Estimates for ideal, clean interfaces

Calculations on Rh(001) deposited on rutile-structured OsO₂(101) with surrogate r2SCAN+rVV10 (remark: this method has passed no lab check, and failed one on pairs that react) yield a work of separation of 3.13 J/m².
Calculations on I4₁/amd Mo₂N(001) on a F-43m DyNiSb(110) substrate with surrogate r2SCAN+rVV10 (remark: this method failed a lab check: work of separation) yield a work of separation of 2.57 J/m².
With surrogate r2SCAN+rVV10, we obtain for P63/mmc Ru2B3(10-12) on P63/mmc Ti2AlN(10-10) a work of separation of 3.9 J/m².
Calculations on Rh(001) deposited on rock salt-structured HfN(001) with surrogate r2SCAN+rVV10 (remark: this method has passed no lab check, and failed one on pairs that react) yield a work of separation of 4.42 J/m².
With surrogate r2SCAN+rVV10, we obtain for P2₁/c MoO₂(010) on a P6/mmm YB₂(10-11) substrate a work of separation of 2.47 J/m².
Calculations on P6₃/mmc Be(0001) on a Pm-3n Nb₃Sn(111) substrate with surrogate r2SCAN+rVV10 yield a work of separation of 3.38 J/m².
Calculations on I4/mmm Bi₂O₂Te(103) on a P-4m2 AlInAs₂(100) [zincblende (110)] substrate with surrogate r2SCAN+rVV10 yield a work of separation of 0.9 J/m².
With surrogate r2SCAN+rVV10, we obtain for Pm-3m SrTl(100) on an I4₁/amd Sn(100) substrate a work of separation of 1.53 J/m².
Calculations on R-3m Sb₂Te₃(0001) on a Fm-3m NdN(100) substrate with surrogate r2SCAN+rVV10 yield a work of separation of 0.69 J/m².
Calculations on Fm-3m Ni(100) on a Cmcm BaZnOS(011) substrate with surrogate r2SCAN+rVV10 (remark: this method failed a lab check: work of separation) yield a work of separation of 1.63 J/m².
Calculations on Pm-3m YB6(111) on Fm-3m Na2Te(111) with surrogate r2SCAN+rVV10 (remark: this method failed a lab check: work of separation) yield a work of separation of 0.42 J/m².
Calculations on Fd-3m YPt₂(110) on a Fm-3m ScB₁₂(100) substrate with surrogate r2SCAN+rVV10 yield a work of separation of 3.02 J/m².
Calculations on Pt₃Sn(111) deposited on B-type pentoxide-structured Ta₂O₅(110) with surrogate r2SCAN+rVV10 (remark: this method failed a lab check: a work of adhesion's change between two substrates) yield a work of separation of 1.05 J/m².
Calculations on I4/mcm TlInSe2(211) on R-3m CaCN2(01-12) with surrogate r2SCAN+rVV10 yield a work of separation of 0.55 J/m².
Calculations on Cmcm DyCl₃(021) on a F-43m ZnS(110) substrate with surrogate r2SCAN+rVV10 yield a work of separation of 0.26 J/m².
With surrogate r2SCAN+rVV10, we obtain for Fm-3m TiC(100) on P-3m1 PtS2(0001) (remark: this method failed a lab check: work of separation) a work of separation of 0.74 J/m².
Calculations on Cmce Ga(001) on a P4/mmm CuAu(001) substrate with surrogate r2SCAN+rVV10 yield a work of separation of 2.53 J/m².
Calculations on P-3m1 Ag2F(01-11) on Fm-3m Au(111) with surrogate r2SCAN+rVV10 yield a work of separation of 1.63 J/m².
With surrogate r2SCAN+rVV10, we obtain for Fm-3m Pd(100) on a Cmcm HfGe₂(021) substrate a work of separation of 3.68 J/m².
Calculations on I-43d Y2C3(110) on Pm-3m Pd3Sn(110) with surrogate r2SCAN+rVV10 yield a work of separation of 3.19 J/m².
With surrogate r2SCAN+rVV10, we obtain for Pnma Ru₄Si₃(001) on an Im-3m V(110) substrate a work of separation of 4.93 J/m².
Calculations on Pm-3m NdHg(111) on a Pm-3m VIr₃(111) substrate with surrogate r2SCAN+rVV10 yield a work of separation of 3.44 J/m².
With surrogate r2SCAN+rVV10, we obtain for Pnma TlAgTe(001) on a P-3m1 CaMg₂Sb₂(10-11) substrate a work of separation of 0.7 J/m².
Calculations on Mg(0001) deposited on Si-terminated caesium chloride-structured RuSi(111) with surrogate r2SCAN+rVV10 (remark: this method has passed no lab check, and failed one on pairs that react) yield a work of separation of 2.09 J/m².
With surrogate r2SCAN+rVV10, we obtain for Fm-3m VN(100) on a Fm-3m CsF(100) substrate (remark: this method failed a lab check: work of separation) a work of separation of 0.62 J/m².
With surrogate r2SCAN+rVV10, we obtain for Pm-3m NbRh3(110) on Fm-3m BaF2(110) (remark: this method failed a lab check: work of separation) a work of separation of 0.9 J/m².
Calculations on P-6m2 MoC(10-10) on a C2/m TaAs₂(10-1) substrate with surrogate r2SCAN+rVV10 yield a work of separation of 1.97 J/m².
Calculations on Pca2₁ CoAsS(100) on a C2/m Al₂O₃(100) substrate with surrogate r2SCAN+rVV10 yield a work of separation of 0.48 J/m².
Calculations on Pnma PtSi(100) on a R3m Sb₂TeSe₂(0001) substrate with surrogate r2SCAN+rVV10 (remark: this method failed a lab check: work of separation) yield a work of separation of 0.59 J/m².
Calculations on Pm-3n Mo₃Si(110) on a Fd-3m ZnFe₂O₄(110) substrate with surrogate r2SCAN+rVV10 (remark: this method failed a lab check: work of separation) yield a work of separation of 2.91 J/m².
Calculations on Fm-3m Co(100) on a P-3m1 SnS₂(0001) substrate with surrogate r2SCAN+rVV10 (remark: this method failed a lab check: work of separation) yield a work of separation of 2.51 J/m².
Calculations on P-43m Cu₃NbS₄(110) on a Pnma NaMgF₃(001) substrate with surrogate r2SCAN+rVV10 yield a work of separation of 0.66 J/m².